Neural-network predictions for materials that may not exist (not first-principles results).

SrAlH₅ (space group Pbcm)
functional: ML-r2SCAN
elastic constant C33: 92 GPa

CuCr2 (space group Cmcm)
functional: ML-r2SCAN
average phonon frequency ⟨ω⟩: 192 cm⁻¹

Hf4GaC3 (space group P63/mmc)
functional: ML-r2SCAN
real permittivity ε′ at 633 nm: 3.8

Gd₃Zn₂₄Ni₈Rh₃ (space group Cmmm)
functional: ML-r2SCAN
absorption cross section per unit volume of a small sphere in water from 400 to 700 nm: 18.0 μm²/μm³